formula, symmetry, functional, net moment [μB per atom]
In4NiC2, No. 4, ML-r²SCAN, 0.00
Ni2Ir, No. 164, ML-r²SCAN, 0.64
AuTiP2O8, No. 12, ML-r²SCAN, 0.00
SnCa2S3, No. 164, ML-r²SCAN, 0.00
FeIr2As, No. 139, ML-r²SCAN, 0.90
CaTa5BIrN4, No. 187, ML-r2SCANh, 0.00
SnMg2SiP4, No. 7, ML-r2SCAN+rVV10, 0.00
Ni11Ge3S2, I4/mmm, ML-r2SCAN+rVV10, 0.00